Surrogate-model predictions

## ZrSiO$_{4}$ (#141), migration of the germanium interstitial, zircon-type, 4+ charge state
ML-r2SCAN results
migration barrier: 0.87 eV

## α-quartz GeO$_{2}$, Nb$_{Ge}$-W$_{Ge}$
ML-HSE06 results
pairing energy (> 0 is attractive) for Nb$_{Ge}^{+}$ + W$_{Ge}^{2+}$ → (Nb$_{Ge}$–W$_{Ge}$)$^{3+}$: -0.91 eV

## 2H-WS$_{2}$ (#194), Hf$_{W}$-Se$_{S}$
ML-HSE06 results
pairing energy (> 0 is attractive) for Hf$_{W}^{2-}$ + Se$_{S}^{0}$ → (Hf$_{W}$–Se$_{S}$)$^{2-}$: -0.03 eV

## Ge (#227), migration of the bromine interstitial, diamond-cubic, 3+ charge state
surrogate r2SCAN results
migration barrier: 1.69 eV

## monoclinic Ga$_{2}$O$_{3}$, Cu$_{Ga}$-Se$_{O}$
ML-predicted HSE06 results
remark: shallow levels aren't counted
(2+/0) transition level above the valence band: 1.76 eV

## bixbyite In$_{2}$O$_{3}$ (#206), Ga$_{In}$-Y$_{In}$
surrogate HSE06 results
pairing energy (> 0 is attractive) for Ga$_{In}^{0}$ + Y$_{In}^{0}$ → (Ga$_{In}$–Y$_{In}$)$^{0}$: 0.04 eV

## alpha-CaF$_{2}$, Ba$_{Ca}$-Na$_{Ca}$
ML-predicted HSE06 results
pairing energy (> 0 is attractive) for Ba$_{Ca}^{+}$ + Na$_{Ca}^{0}$ → (Ba$_{Ca}$–Na$_{Ca}$)$^{+}$: 0.64 eV

## α-Al$_{2}$O$_{3}$ (#167), C$_{Al}$-Cr$_{i}$
ML-predicted HSE06 results
pairing energy (> 0 is attractive) for C$_{Al}^{2-}$ + Cr$_{i}^{0}$ → (C$_{Al}$–Cr$_{i}$)$^{2-}$: 4.2 eV

## hafnon (HfSiO$_{4}$), Ga$_{Hf}$-Mg$_{Si}$
estimated HSE06 results
pairing energy (> 0 is attractive) for Ga$_{Hf}^{-}$ + Mg$_{Si}^{-}$ → (Ga$_{Hf}$–Mg$_{Si}$)$^{2-}$: 0.43 eV

## YF$_{3}$ (#62), migration of the cadmium interstitial, orthorhombic, 2+ charge state
ML-r2SCAN results
migration barrier: 1.46 eV

## ZnO (#186), migration of the aluminum interstitial, wurtzite, 1+ charge state
ML-predicted r2SCAN results
migration barrier: 1.1 eV

## monoclinic ZrO$_{2}$, Re$_{Zr}$-Ti$_{Zr}$
estimated HSE06 results
pairing energy (> 0 is attractive) for Re$_{Zr}^{0}$ + Ti$_{Zr}^{0}$ → (Re$_{Zr}$–Ti$_{Zr}$)$^{0}$: 0.26 eV